Estimates for ideal, clean interfaces

When P63mc CdSe(11-20) on P42/mnm SnO2(110) is calculated with ML-estimated r²SCAN+rVV10, the work of separation is 0.59 J/m². We ran ML-estimated r²SCAN+rVV10 on LiF(100) [Fm-3m] with a Rb2SnCl6(100) [Fm-3m] overlayer and found that its work of separation is 0.15 J/m². When BaSrTi2O6(110) [I4mm] [perovskite (100)] with a NiSi2(110) [Fm-3m] overlayer is calculated with ML-estimated r²SCAN+rVV10 (remark: this method failed a lab check: work of separation), the work of separation is 1.11 J/m². We ran ML-estimated r²SCAN+rVV10 on HfB2(10-11) [P6/mmm] with a Co2MnSn(100) [Fm-3m] overlayer and found that its work of separation is 4.39 J/m². When Au(111) [Fm-3m] with a Ti2O3(0001) [R-3c] overlayer is calculated with ML-estimated r²SCAN+rVV10, the work of separation is 2.32 J/m². When LaSeF(10-10) [P6_3/mmc] with a SrTl(100) [Pm-3m] overlayer is calculated with ML-estimated r²SCAN+rVV10 (remark: this method failed a lab check: work of separation), the work of separation is 0.97 J/m². When Ta5N6(0001) [P6_3/mcm] with a HfW2(111) [Fd-3m] overlayer is calculated with ML-estimated r²SCAN+rVV10, the work of separation is 5.21 J/m². We ran ML-estimated r²SCAN+rVV10 on Ca2Ge(001) [Pnma] with a HoRh(110) [Pm-3m] overlayer (remark: this method failed a lab check: work of separation) and found that its work of separation is 1.47 J/m². We ran ML-estimated r²SCAN+rVV10 on Si(110) [Fd-3m] with a Co2Si(101) [Pnma] overlayer (remark: this method failed a lab check: work of separation) and found that its work of separation is 3.91 J/m². We ran ML-estimated r²SCAN+rVV10 on SrPd2(111) [Fd-3m] with a Hf3Ge2(110) [P4/mbm] overlayer and found that its work of separation is 2.8 J/m². We ran ML-estimated r²SCAN+rVV10 on Cr3C2(001) [Pnma] with a Cu3Sn(100) [Pmmn] overlayer and found that its work of separation is 3.09 J/m². We ran ML-estimated r²SCAN+rVV10 on Zr2InN(0001) [P6_3/mmc] with a NbP(001) [I4_1md] overlayer and found that its work of separation is 4.1 J/m². We ran ML-estimated r²SCAN+rVV10 on Zr(0001) [P6_3/mmc] with an YP(100) [Fm-3m] overlayer and found that its work of separation is 2.4 J/m². When Nb3Ge(100) [Pm-3n] with a Nb3Al2C(100) [P4_132] overlayer is calculated with ML-estimated r²SCAN+rVV10, the work of separation is 4.63 J/m². When PdSb2(111) [Pa-3] with a Ta(111) [Im-3m] overlayer is calculated with ML-estimated r²SCAN+rVV10, the work of separation is 4.36 J/m². When ZrB12(100) [Fm-3m] with a HfB2(0001) [P6/mmm] overlayer is calculated with ML-estimated r²SCAN+rVV10, the work of separation is 5.44 J/m². We ran ML-estimated r²SCAN+rVV10 on P63/mmc Co(0001) on P-3m1 Co2AlSi2(0001) and found that its work of separation is 3.73 J/m². We ran ML-estimated r²SCAN+rVV10 on Pd(100) [Fm-3m] with an Y4C5(110) [Pbam] overlayer and found that its work of separation is 3.38 J/m². When Pnma Pd3B(001) on F-43m GaP(100) is calculated with ML-estimated r²SCAN+rVV10 (remark: this method failed a lab check: work of separation), the work of separation is 2.19 J/m². When Gd2BiO2(103) [I4/mmm] with a Mo(100) [Im-3m] overlayer is calculated with ML-estimated r²SCAN+rVV10, the work of separation is 2.74 J/m². When Fm-3m Au(111) on C2/m MnPS3(001) is calculated with ML-estimated r²SCAN+rVV10 (remark: this method failed a lab check: work of separation), the work of separation is 0.47 J/m². When W(100) [Im-3m] with a Cu(111) [Fm-3m] overlayer is calculated with ML-estimated r²SCAN+rVV10, the work of separation is 4.06 J/m². We ran ML-estimated r²SCAN+rVV10 on Sc(0001) on ZrO2(101) (tetragonal zirconia structure) (remark: this method failed a lab check: a work of adhesion's change between two substrates) and found that its work of separation is 2.3 J/m². We ran ML-estimated r²SCAN+rVV10 on ZnIn2Te4(100) [I-4] with a CuScS2(11-20) [P3m1] overlayer and found that its work of separation is 0.61 J/m².